Rough figures, taken from calculations and perturbed at random

With approximate HSE06 hybrid DFT, we obtain for vacancy-assisted diffusion of substitutional C on O sites in rutile TiO2 (neutral charge state) (remark: The test that the top is a first-order saddle didn't settle) a 3D migration energy barrier Em of 1.64 eV.

Calculations on Br migration by the interstitial mechanism in Ge in Fd-3m (diamond-cubic, charge +1) with approximate r2SCAN meta-GGA yield a 3D migration energy barrier Em of 2.28 eV.